ML-r²SCAN+D4 gives monoclinic AgCuAl2Se4 (Pm, No. 6) a predicted band gap of 0.53 eV. ML-r²SCAN+rVV10 with HSE06 band edges gives Fd-3m ZnRh2O4(110) on P63/mmc WSe2(0001) a valence-band edge of ZnRh2O4 above that of WSe2 of -0.82 eV. ML-r²SCAN+rVV10 predicts that the AgSe2Cl homobilayer (remark: this method failed a lab check) has an interlayer separation energy of 0.304 J m-2. ML-HSE06 gives hexagonal Ba3AuI5 (P-6m2, No. 187) a predicted band gap of 2.67 eV. ML-r²SCAN gives tetragonal Ti5In2Sn (I4/mmm, No. 139) an αV/3 at 300 K of 10.0 ppm/K. ML-r²SCAN+rVV10 with HSE06 band edges predicts that the tungsten disilicide (110)–1L bismuth oxybromide interface (remark: this method failed a lab check) has an n-type SBH of -0.56 eV. ML-r²SCAN predicts that PbPt(AsO4)2 (C2/m) has an average electron effective mass of 1.02 m0. an ML model of a dielectric-dependent hybrid + SOC gives the β-Al0.75Ga1.25O3/β-Al1.5In0.25Ga0.25O3 interface, pseudomorphic on β-Al0.5Ga1.5O3(−201) (remark: this method failed a lab check) a valence-band edge of β-Al0.75Ga1.25O3 above that of β-Al1.5In0.25Ga0.25O3 of 0.03 eV.